Estimated by a model fitted to DFT

Within ML-DFT-HSE06, a pair made of germanium-site tin and oxygen-site nitrogen in hexagonal germanium dioxide (remark: shallow levels aren't counted) is found to have a charge-state transition level (0/1−) under the CBM of 2.04 eV.

Within estimated DFT-HSE06, a pair made of a gallium monovacancy and gallium-site indium in gallium phosphide (GaP) is found to have an E_bind for neutral pair from neutral constituents (energy released on pairing) of 0.15 eV.